ML-r2SCAN+rVV10 with HSE06 band edges gives the Pt (001)/Si2N2O (010) interface an electron barrier of 4.64 eV.